Estimates, from a fitted model

compound | ML-estimated lattice constant a [ångströms]
Li2PtBr4 (P4/mmm, no. 123) is 6.86
Zn3Al2Si3O12 (Ia-3d) is 11.62
Fe1.14Ti0.75Ni0.9Pd0.21P (I-4, no. 82) is 9.03
La1.14Nd0.06Sr2.7RuO7.31 (R-3m, no. 166) is 6.102
CeZn0.776Mg0.024Sb2 (P4/nmm, no. 129) is 5.148
HoB4Os4 (P42/n, no. 86) is 7.77
Sc2S3Si4 (P41212, no. 92) is 5.651
CaAl2Ru2 (I4/mmm, no. 139) is 4.768